1. Na2ScInO4 (P-3m1): ML-r2SCAN high-frequency dielectric constant ε∞ 3.54
2. Cs2TiNb6O18 (#164): ML-r2SCAN optical dielectric constant calculated with r2SCAN 4.31
3. In2GaP3 (#119): ML-r2SCAN optical dielectric constant calculated with r2SCAN 9.6
4. monoclinic Gd2(WO4)3: ML-r2SCAN high-frequency dielectric constant ε∞ 3.92
5. LaBi3O7 (#11): ML-r2SCAN+U and HSE06 high-frequency dielectric constant ε∞ 5.74
6. Mg2Tl2S5 (#164): ML-r2SCAN optical dielectric constant calculated with r2SCAN 6.29
7. SO3 (Pnma): ML-HSE06 high-frequency dielectric constant ε∞ 2.39
8. Zr2TiPt4Sb4 (#121): ML-HSE06 high-frequency dielectric constant ε∞ 15.4